Machine-learning estimates, not calculations

w-AlN, nearest-neighbor pair of a Na_Al substitution and bromine at a nitrogen site; ML-estimated HSE06 (remark: shallow levels aren't counted); (+1/0) level measured from the valence band maximum 0.89 eV
zinc-blende GaP, Hf on Ga's site next to N on P's site; estimated HSE06; binding energy (positive if they attract) (Hf_Ga(+1) + N_P(0) + e⁻ → Hf_Ga–N_P(0)) 0.41 eV
cubic CdTe, extra, interstitial Mn atom beside Al substituting for Cd; ML-HSE06; charge-conserving binding energy for Al_Cd(+1) + Mn_i(0) → Al_Cd–Mn_i(+1) 0.12 eV
4H-SiC, Cl-on-C substitution paired with the Cl interstitial at nearest-neighbour distance; ML-estimated HSE06; fixed-charge binding energy (q = +1) 1.87 eV
anatase TiO2, interstitial Fe next to interstitial Na; surrogate HSE06 (remark: shallow levels aren't counted); transition level for +3/+2 relative to the VBM 2.29 eV
α-Al2O3, nearest-neighbor pair of a Na atom at an interstitial site and interstitial N; estimated HSE06 (remark: shallow levels aren't counted); ε(+4/+3) measured down from the conduction band edge 8.08 eV
GaAs in F-43m, interstitially diffusing W in the 0 charge state, zinc-blende; ML-HSE06; activation energy for migration 1.38 eV
HfO2 in P21/c, Ru(i) in the +1 charge state, monoclinic; ML-estimated r2SCAN; energy barrier for diffusion (excluding formation) 3.16 eV
AlAs, mobile interstitial Au [+1], zinc-blende; ML-predicted r2SCAN; hopping barrier for long-range diffusion 0.43 eV
hcp Ti, Be_Ti-V_Ti pair; ML-estimated r2SCAN; activation energy for migration 0.83 eV
silicon, Zn at a site normally held by Si and an interstitial Fe atom side by side; surrogate HSE06 (remark: shallow levels aren't counted); ε(+1/0) − E_V 0.15 eV
monoclinic ZrO2 in P21/c, substitutional tin on the zirconium sublattice paired with titanium substituting for zirconium; ML-predicted HSE06; binding energy (positive if they attract) (Sn_Zr(+1) + Ti_Zr(+1) → Sn_Zr–Ti_Zr(+2)) 0.03 eV
Si2N2O in Cmc21, Ga migration by the interstitial mechanism, orthorhombic, charge +3; ML-predicted r2SCAN; migration barrier 0.73 eV
HfZrO4 in Pc, Al_Hf-B_Zr complex, an ordered alloy; ML-estimated HSE06; neutral-state association energy 1.16 eV
InGaZnO4 in P2/m, La substituting for Zn paired with the Mg_Ga substitutional defect at nearest-neighbour distance, an ordered alloy; ML-estimated HSE06; binding energy, neutral complex from neutral partners 2.99 eV
bixbyite Y2O3, Sc_int [+1]; ML-estimated HSE06; energy barrier for diffusion (excluding formation) 1.64 eV
β-Ga2O3, single N interstitial and an interstitial Cr atom side by side; surrogate HSE06; binding energy (attraction positive) for Cr_i(+1) + N_i(-1) → Cr_i–N_i(0) 1.24 eV
ZnTe in F-43m, complex of carbon in place of one tellurium atom and a hydrogen interstitial; ML-estimated HSE06; complex binding energy, C_Te(-2) + H_i(-1) → C_Te–H_i(-3) -0.08 eV
fluorite CaF2, Al_Ca-O_F complex; ML-HSE06; binding energy for Al_Ca(+1) + O_F(0) → Al_Ca–O_F(+1) 0.55 eV
C in Fd-3m, diffusing Lu interstitials in the +3 charge state, diamond-cubic; estimated HSE06; diffusion barrier 2.86 eV
quartz (SiO2) in P3221, C_Si-Li_Si pair; surrogate HSE06; fixed-charge binding energy (q = +1) 1.49 eV
beta-Si3N4 in P63/m, Si_N-Sn_Si complex; ML-estimated HSE06; binding energy with pair and constituents neutral 1.7 eV
fcc Al, substitutional Ca on the Al sublattice diffusing with a Al vacancy; estimated r2SCAN; activation energy for migration 1.41 eV
diamond-cubic Ge in Fd-3m, Te_Ge substitution next to interstitial Mn; surrogate HSE06; binding energy with the Fermi level at the valence band's top -0.6 eV
wurtzite GaN, 1NN complex of Sc occupying one Ga site with Ca at a site normally held by Ga; ML-estimated HSE06; E_B (neutral) 0.03 eV
cubic Sc2O3, substitutional Sn on the Sc sublattice next to a Li interstitial; estimated HSE06; binding energy for Sn_Sc(+1) + Li_i(+1) → Sn_Sc–Li_i(+2) -0.17 eV
SiGe, ordered as zinc blende (the real alloy is random), Si vacancy next to substitutional Ru on the Ge site; surrogate HSE06 (remark: shallow levels aren't counted); +1/0 ionization level above the VBM 0.12 eV
tetragonal GeO2, 1NN complex of the Cl_i defect with substitutional Sb on the Ge site; ML-predicted HSE06; pair binding energy (Sb_Ge(+1) + Cl_i(-1) → Sb_Ge–Cl_i(0)) 0.65 eV
bixbyite In2O3 in Ia-3, silicon substituting for indium paired with a lithium atom at an interstitial site; surrogate HSE06; charge-neutral pair binding energy 0.1 eV
ZrSiO4 in I41/amd, In occupying one Si site with F occupying one O site as its nearest neighbour; ML-estimated HSE06 (remark: shallow levels aren't counted); 0/-2 thermodynamic level (from VBM) 5.64 eV
wurtzite ZnO, complex of a single Y atom replacing Zn and La substituting for Zn at nearest-neighbour separation; estimated HSE06; binding energy (positive if they attract) (La_Zn(+1) + Y_Zn(+1) → La_Zn–Y_Zn(+2)) -0.39 eV